Estimates for ideal, clean interfaces

CoAl(110) deposited on rock salt-structured TaN(001) was studied in ML-estimated r2SCAN+rVV10 (remark: this method has passed no lab check, and failed one on pairs that react), where its ideal work of separation equals 3.14 J/m2.
Within ML-estimated r2SCAN+rVV10, YCrO3(001) (Pnma)/MgH2(100) (P4_2/mnm) is found to have an ideal work of separation of 1.99 J/m2.
K(110) (Im-3m)/Cu3Au(110) (Pm-3m) was studied in ML-estimated r2SCAN+rVV10, where its ideal work of separation equals 1.29 J/m2.
TiRu(110) (Pm-3m)/ZrRh3(100) (Pm-3m) was studied in ML-estimated r2SCAN+rVV10, where its ideal work of separation equals 5.05 J/m2.